* PtMnZn3 [Pnma, No. 62]: ML-r²SCAN stiffness coefficient c11 191 GPa
* Hf2ScAl27Fe3 [Pmm2, No. 25]: ML-r²SCAN stiffness coefficient c11 203 GPa
* MgFe3B [Pm-3m]: ML-r²SCAN stiffness coefficient c11 231 GPa
* Mg2Pd3In [R-3m, No. 166]: ML-r²SCAN stiffness coefficient c11 164 GPa
* BiCaAu2As2 [P-3m1, No. 164]: ML-r²SCAN stiffness coefficient c11 127 GPa
* TaTeO5 [P1, No. 1]: ML-r²SCAN stiffness coefficient c11 204 GPa
* FeGaZn4 [I41/amd]: ML-r²SCAN stiffness coefficient c11 157 GPa
* Sc3InZn2 [P4/mmm]: ML-r²SCAN stiffness coefficient c11 113 GPa